Estimates, from a fitted model

Each compound, then its ML-estimated band gap [eV]
KSbS6, 2.2
Mg0.94Ca0.06F2, 12.0
CsTl2Cl3, 3.9
Ba1.9Ca0.1S3, 2.5
BaLi2ZnTeO5, 3.8
Co2MoSeO7, 2.7
ZrHgGeSe4, 1.2
Mg0.1Ga1.9O3, 5.1